A fitted model's guesses for real and hypothetical materials (not first-principles results)

ML-DFT (r2SCAN) run on Ta4NiNb in P4/mcc, no. 124 finished: plasma frequency ωp = 3.04 eV
ML-DFT (r2SCAN) run on Ba6IrSn2 in P-62m, no. 189 finished: plasma frequency ωp = 1.46 eV
ML-DFT (r2SCAN) run on LuRuNiB2 in I-4m2 finished: plasma frequency ωp = 4.65 eV
ML-DFT (r2SCAN) run on Ba4Cu2Sn5 in P2/m, no. 10 finished: plasma frequency ωp = 2.90 eV